Estimated by a model fitted to DFT

* Fd-3m HfW2(111) grown on Pm-3m LaCd(100): surrogate r²SCAN+rVV10 work of separation (WoS) 3.1 J m-2
* titanium nitride (001)/Al-terminated lithium aluminate (101) interface: surrogate r²SCAN+rVV10 (remark: this method failed a lab check: a work of adhesion's change between two substrates) interfacial cleavage energy 1.2 J m-2
* Fm-3m aluminum(110) grown on Fm-3m sodium bromide (110): surrogate r²SCAN+rVV10 (remark: this method failed a lab check: work of separation) work of separation (WoS) 0.3 J m-2
* Pm-3m TbZn(111) grown on P63/mcm Hf5Si3(0001): surrogate r²SCAN+rVV10 work of separation (WoS) 3 J m-2
* P63/mmc AlTi4N3(0001) grown on P63/mmc strontium(10-11): surrogate r²SCAN+rVV10 work of separation (WoS) 2 J m-2
* Fm-3m gadolinium antimonide (100) grown on P6/mmm tantalum diboride (10-12): surrogate r²SCAN+rVV10 work of separation (WoS) 2.5 J m-2
* P21/c SrBiO3(010) on R-3m RbLuSe2(10-14): surrogate r²SCAN+rVV10 work of separation (WoS) 0.9 J m-2
* P63/mmc Ti2InN(0001) grown on I4/mmm zirconium trialuminide (101): surrogate r²SCAN+rVV10 work of separation (WoS) 3.8 J m-2
* Pm-3n Nb3Au(110) on C2/c BiO2(111): surrogate r²SCAN+rVV10 (remark: this method failed a lab check: work of separation) work of separation (WoS) 6.8 J m-2
* P42/mmc platinum(II) sulfide (001) grown on Cmcm calcium sulfate (010): surrogate r²SCAN+rVV10 work of separation (WoS) 0.4 J m-2
* Pm-3m Ti3AlC(100) grown on I4/mcm strontium disulfide (112): surrogate r²SCAN+rVV10 (remark: this method failed a lab check: work of separation) work of separation (WoS) 2.6 J m-2
* Fm-3m yttrium dihydride (110) grown on Fd-3m YIr2(110): surrogate r²SCAN+rVV10 work of separation (WoS) 3.1 J m-2